{"compound": "W₂CdSe₅(001) slab", "space_group": "#63", "system": "from the bulk band edges", "method": "ML-HSE06 hybrid DFT", "E_vac − E_VBM [eV]": 5.13}